A machine-learned model estimated all of the following values to approximate the stated functional; they are not calculations or measurements. Some random noise has been added.

For the Cd–Li complex (CdGe–LiGe) in zinc-blende Si0.5Ge0.5 (F-43m, an ordered alloy), the ML-DFT-HSE06 Eb (neutral pair from neutral constituents, positive if bound) is 2.1 eV.
With ML-DFT-r2SCAN, the segregation energy per atom (most stable interface position minus a position inside the semiconductor) for one Zr atom in an interstitial position at an interface site in the TixSi1−xO2 (x = 0.8)/SiGe(001) stack (remark: an idealized interface; a learned potential made the glass) is about -3.5 eV.
Note on the Fe-Ru pair (Fe_i–Ru_i) in zinc blende ZnS: binding energy (positive if they attract) (between neutral defects) with ML-DFT-HSE06 is 1.71 eV.
With the ML-DFT-HSE06 functional, the pair binding energy (neutral defects, isolated defects minus complex) for La on Si's site next to interstitial Ta in diamond cubic Si (Fd-3m) works out to 2.44 eV.
This section concerns a film of Mo(110) on TiN(110) with Al at a coverage of 0.45 ML at the interface (remark: not checked against measurements), whose work of separation after relaxation in ML-DFT-r2SCAN is about 2.93 J m-2.
In the case of a single N atom replacing Si at the buried interface of Y5Ge3-covered Si(001) (remark: an idealized interface), the dopant segregation energy from ML-DFT-r2SCAN is -2.87 eV.
Using ML-DFT-HSE06, we find that the E_b for neutral defects (positive means attraction) for Al on Hf's site next to interstitial Al in monoclinic HfO2 (P21/c) is 6.2 eV.
ML-DFT-HSE06 | one Mo atom adsorbed on the sheet directly beside a single Mn atom replacing W in 1L WSe2 | neutral complex binding energy | 2.99 eV
Based on ML-DFT-r2SCAN, the segregation energy per dopant atom for an interface between Tm0.9Zn0.1O1.45 and Ge(001) containing interstitial Cl (remark: an idealized interface; a learned potential made the glass) is estimated at -1.28 eV.
For interstitial Co next to interstitial H in anatase TiO2 (I41/amd), we find the ML-DFT-HSE06 pair binding energy (neutral defects, energy released on pairing) to be 0.6 eV.
ML-DFT-r2SCAN predicts the segregation energy (minimum dopant energy over interface sites minus its energy within the semiconductor) for a single Mo interstitial located at the Si(001)/Yb boundary (remark: an idealized interface) to be about -1.5 eV.
For LiF(110) covered first with B at 6.0 atoms per nm² and then with In(101) (remark: this method failed a lab check: a work of adhesion's change between two substrates), the ML-r2SCAN+rVV10 work of separation (relaxed separated slabs minus the joined interface, per unit area, with the impurity on its preferred side) is 0.7 J m-2.
For the defect in elemental silicon made by adding interstitial Nb to a vacancy decorated with four Se on adjacent substitutional sites (remark: all defects neutral), the ML-DFT-HSE06 interstitial-to-cluster binding energy is about 0.3 eV.
System: a Br_O-Ni_i pair in cuprite (Cu2O); functional: ML-DFT-HSE06; pair binding energy (energy cost of separating the pair) for neutral pair from neutral constituents: about 0.7 eV.
The predicted work of separation after relaxation for a layer of Ag(111) on a substrate of Mo-ended Mo3Si(001) with 1.3e15 atoms/cm² of O sandwiched between them (remark: this method has passed no lab check, and failed one on pairs that react), using ML-r2SCAN+rVV10, is 0.81 J m-2.
The value we adopt for the ML-DFT-HSE06 binding energy E$_b$ for neutral pair from neutral constituents (energy released on pairing) of a pair made of substitutional La on the Ge site and a Mn interstitial in zinc-blende SiGe (ordered alloy structure) is about 2.1 eV.
